Neural-network predictions for materials that may not exist (not simulated directly)

At the ML-r2SCAN+rVV10 level, La4MgAl4Te13 (No. 121) (calculated at 300 K) shows a kL (no isotope scattering) of 0.89 W m-1 K-1.

At the ML-r²SCAN level, WTe3O12 (P212121) shows an average LTC at 300 K excluding isotope scattering, from r2SCAN Boltzmann transport calculations of 12.9 W m-1 K-1.

At the ML-r²SCAN level, Mg4TaNbN6 (No. 5) (calculated at 300 K) shows a kL (no isotope scattering) of 10.0 W m-1 K-1.

At the ML-r2SCAN+U level, MnGd2Te4 (No. 227) (calculated at 300 K) shows a kL (no isotope scattering) of 2.75 W m-1 K-1.